ML-r2SCAN+rVV10 gives the (021) surface of BiIrBr6 (space group C2) an isotropic part of the surface stress tensor (positive for tension) of 0.16 N/m. ML-DFT (r2SCAN) predicts that the (101) Mn5GeP2 surface (space group I4/mcm, no. 140) has an isotropic part of the surface stress tensor (positive for tension) of 0.48 N/m.